Predictions of a model fitted to DFT for possibly hypothetical materials (not simulated directly)

crystal; space group; method; maximum phonon wavenumber [1/cm]
Nb₂Fe₂AsSb; #122; ML-DFT-r2SCAN; 347
intermetallic Co₃Ir; #194; ML-DFT-r2SCAN; 293
LiLaS2; R-3m; ML-DFT-r2SCAN; 347
gallium aluminum oxide Ga₄Al₂O₉; #165; ML-r²SCAN+U; 803
Hf4GeC3; P63/mmc; ML-DFT-r2SCAN; 668
neodymium neptunium sulfide Nd₃NpS₇; #20; ML-DFT-r2SCAN; 356
BaSr2Ge3O9; P-1; ML-DFT-r2SCAN; 873
bismuth indium chromium oxide Bi₂InCrO₆; #146; ML-r²SCAN+U; 642
KNa₃Hg₄S₂O₁₂; #15; ML-DFT-r2SCAN; 1144
LiMnF3; Pnma; ML-r²SCAN+U; 547
silver vanadium fluoride AgVF₆; #148; ML-DFT-r2SCAN; 741
calcium aluminum vanadium oxide Ca₂Al₂V₉O₁₇; #15; ML-r²SCAN+U; 763
ScGa7P8; F-43m; ML-DFT-r2SCAN; 406
Sm₃SbS₇; #56; ML-DFT-r2SCAN; 371
SrIr2P2; I4/mmm; ML-DFT-r2SCAN; 418
huntite-type gadolinium aluminum borate; -; ML-DFT-r2SCAN; 1467
lithium iridium selenide LiIrSe₂; #166; ML-r²SCAN+rVV10; 297
Ti3BiTe; P21/m; ML-DFT-r2SCAN; 271
GaNb4Se8; F-43m; ML-DFT-r2SCAN; 292
LaMg₄TiCu₂Se₈; #2; ML-DFT-r2SCAN; 314
intermetallic CaMg₂Pd₂; #139; ML-DFT-r2SCAN; 293
K₆Mg₆SnW₃O₂₀; #225; ML-r²SCAN+U; 869
BaMg(WO₄)₂; #2; ML-r²SCAN+U; 975
Bi₂Te₂O; #166; ML-r²SCAN+rVV10; 399